Approximate values from a learned model for known or invented materials.

Calculations on magnesium fluoride (MgF2) in P42 with ML-HSE06 hybrid DFT yield a predicted VBM–CBM gap of 9.22 eV.
Calculations on As2MnO6 in Cc with ML-HSE06 hybrid DFT yield a predicted VBM–CBM gap of 2.98 eV.
With ML-HSE06 hybrid DFT, we obtain for CdBeSi2N4 in I-4 a predicted VBM–CBM gap of 4.20 eV.
Calculations on BaIr2Si2 in I4/mmm with ML-HSE06 hybrid DFT yield a predicted VBM–CBM gap of 0.00 eV.
With ML-DD-r2SCANH with spin-orbit coupling, we obtain for BeHgSe2 in I-42d a predicted VBM–CBM gap of 1.99 eV.
Calculations on Ra4CuAsS3 in P4/nmm with ML-HSE06 hybrid DFT yield a predicted VBM–CBM gap of 1.04 eV.
With ML-HSE06 hybrid DFT, we obtain for InSe4Si2Tl in I422 a predicted VBM–CBM gap of 1.08 eV.
With ML-HSE06 hybrid DFT, we obtain for I2OPt2 in Immm a predicted VBM–CBM gap of 1.25 eV.
With ML-HSE06 hybrid DFT, we obtain for Cs6LiSn7Tl5 in P1 a predicted VBM–CBM gap of 1.14 eV.
With ML-GW (G0W0 from r2SCAN), we obtain for La4N2OSe2 in Pnnm a predicted VBM–CBM gap of 2.37 eV.
Calculations on Cl6NaScSr in P-31c with ML-HSE06 hybrid DFT yield a predicted VBM–CBM gap of 5.65 eV.
With ML-HSE06 hybrid DFT, we obtain for Cl4CuMn2S in P-421m a predicted VBM–CBM gap of 1.30 eV.
With ML-GW (G0W0 from r2SCAN), we obtain for Al2As4Ba3 in Pnma a predicted VBM–CBM gap of 2.09 eV.
Calculations on Al2Gd2O7Sr in I4/mmm with ML-HSE06 hybrid DFT yield a predicted VBM–CBM gap of 5.04 eV.
Calculations on C6H14N2 in P21/c with ML-HSE06 hybrid DFT yield a predicted VBM–CBM gap of 5.88 eV.
Calculations on Fe2N6Zr3 in R-3 with ML-HSE06 hybrid DFT yield a predicted VBM–CBM gap of 1.67 eV.
Calculations on K2PuSnTe4 in P2/m with ML-HSE06 hybrid DFT yield a predicted VBM–CBM gap of 0.00 eV.
With ML-HSE06 hybrid DFT, we obtain for Mo2P3 in P63/mmc a predicted VBM–CBM gap of 0.00 eV.
Calculations on CaGaSiH in P3m1 with ML-HSE06 hybrid DFT yield a predicted VBM–CBM gap of 0.97 eV.
Calculations on Br3CeCl in C2/m with ML-HSE06 hybrid DFT yield a predicted VBM–CBM gap of 1.81 eV.
Calculations on CaGe4In2Rh4 in I-42m with ML-HSE06 hybrid DFT yield a predicted VBM–CBM gap of 0.05 eV.
With ML-evGW0, we obtain for Ca3Se4Sn in Pm-3m a predicted VBM–CBM gap of 0.95 eV.
With ML-HSE06 hybrid DFT, we obtain for BiIn5Se in P3m1 a predicted VBM–CBM gap of 0.00 eV.
With ML-HSE06 hybrid DFT, we obtain for C4HfTiW2 in P-3m1 a predicted VBM–CBM gap of 0.00 eV.